Neural-network predictions for real and hypothetical materials (not simulated directly)

ML-HSE06+D3 predicts that Bi<sub>4</sub>O<sub>7</sub> in P-1 has a predicted least direct gap of 2.48 eV.
ML-HSE gives La<sub>2</sub>ScGaO<sub>6</sub> in P2<sub>1</sub>/c a predicted least direct gap of 6.20 eV.
ML-r2SCAN+rVV10 gives CsYCaI<sub>6</sub> in P312 a predicted least direct gap of 3.81 eV.
ML-r²SCAN gives YZrO<sub>2</sub>N in P-3m1 a predicted least direct gap of 3.01 eV.
ML-HSE predicts that Tl<sub>2</sub>SrCdCl<sub>6</sub> in R-3 has a predicted least direct gap of 5.14 eV.
ML-HSE gives ordered AlSb<sub>0.25</sub>P<sub>0.75</sub> in Cmcm a predicted least direct gap of 1.32 eV.
ML-HSE06+D3 gives Ag<sub>2</sub>BiAlSe<sub>4</sub> in I-4 a predicted least direct gap of 1.73 eV.
ML-r2SCAN+rVV10 gives Ba2ScF7 in P21 a predicted least direct gap of 7.08 eV.